| Compound | Theory | Remark | Interfacial work of separation [J/m²] |
|---|---|---|---|
| YPt₂(110) (Fd3̄m)/CaTiO₃(100) (Pnma) stack | ML-r2SCAN+rVV10 | this method failed a lab check | 1.92 |
| SrSiO₃(111̄) (C2/c)/CdZnTe₂(100) (P4̄m2) [zincblende (110)] stack | ML-r2SCAN+rVV10 | this method failed a lab check | 0.50 |
| ZrCoBi(110) (F4̄3m)/CuGaSe₂(101) (I4̄2d) stack | ML-r2SCAN+rVV10 | this method failed a lab check | 1.44 |
| Pnna GeAsSe(001) on I-42d CuGaTe2(110) | ML-r2SCAN+rVV10 | this method failed a lab check | 0.21 |
| Fd-3m C(110) on I4mm Pb2ZrTiO6(100) [perovskite (110)] | ML-r2SCAN+rVV10 | this method failed a lab check | 2.30 |
| Rh(110) (Fm3̄m)/InSe(0001) (P6₃/mmc) stack | ML-r2SCAN+rVV10 | this method failed a lab check | 1.43 |
| Fm-3m VN(100) on I-42m Cu2ZnGeS4(110) | ML-r2SCAN+rVV10 | this method failed a lab check | 0.84 |
| BaSrTi₂O₆(110) (I4mm) [perovskite (100)]/InVO₄(011) (Cmcm) stack | ML-r2SCAN+rVV10 | this method failed a lab check | 1.12 |